Estimates for ideal, clean interfaces

I41/a BaWO4(101) on Cmcm NaAlF4(010); estimated r2SCAN+rVV10; ideal work of separation 0.56 J m⁻²